Learned estimates of DFT results for materials that may not exist (not simulated directly):

Formula; Space group; Method; Lowest plasma frequency [eV]
La4Pd3Ga; Pmm2; ML-DFT-r2SCAN; 2.18
HgTi3N2; R-3m; ML-DFT-r2SCAN; 2.46
In3WSi2C2; P3m1; ML-DFT-r2SCAN; 1.49
Cu2ScPd3Ge4; P-4m2; ML-DFT-r2SCAN; 3.73
BaSn2Ca9; R-3m; ML-DFT-r2SCAN; 1.36
HfTi2Ag; P4/mmm; ML-DFT-r2SCAN; 2.34
SrNbGaSb2Ir2; Cmm2; ML-DFT-r2SCAN; 1.63
Sr3Fe2RhO9; P4/mmm; ML-r2SCAN+U; 1.50
Sr2PtMgSn; P4/mmm; ML-DFT-r2SCAN; 2.02
Bi3LaTl4; R-3m; ML-DFT-r2SCAN; 2.71
Sc2MgZn5; Amm2; ML-DFT-r2SCAN; 4.07
Ac4GePtTe2; P2/m; ML-r2SCAN+rVV10; 1.52
MgCoGa4; I4/mcm; ML-DFT-r2SCAN; 3.14
ZrCo5In4; P4/mmm; ML-DFT-r2SCAN; 1.46
RuRh4Ga5; P4/mmm; ML-DFT-r2SCAN; 4.08
Ga8NiAgIr; P63/mmc; ML-DFT-r2SCAN; 4.48
Hf2Mg4V3Ni27; R-3m; ML-DFT-r2SCAN; 1.68
Sc2GeSi; P21/m; ML-DFT-r2SCAN; 2.17
Y2Zn2Ga3; C2/m; ML-DFT-r2SCAN; 3.37
V6Ti3Ge2S3; P21/m; ML-DFT-r2SCAN; 1.62
Ba2Sr3Pd5Ge; P-6m2; ML-DFT-r2SCAN; 1.66
YZrCu; Cmcm; ML-DFT-r2SCAN; 2.44
CaRuIrSi2; I-4m2; ML-DFT-r2SCAN; 3.86
ScZn35CuRh30; I4/mmm; ML-DFT-r2SCAN; 4.43
MgIn2Sb2; P2_1/m; ML-r2SCAN+rVV10; 1.80
Hf3Co2Pd; P4/mmm; ML-DFT-r2SCAN; 2.51
La8PdSn2; C2/m; ML-DFT-r2SCAN; 1.72
NiCoB; Pmma; ML-DFT-r2SCAN; 2.54
Sr3CaP2Pd2Au2; P-3; ML-DFT-r2SCAN; 0.41
Y14In3Pb3N4; Cmmm; ML-DFT-r2SCAN; 1.30
ScZr8; I4/mmm; ML-DFT-r2SCAN; 4.44
Ba3MnN4; Pnma; ML-DFT-r2SCAN; 0.49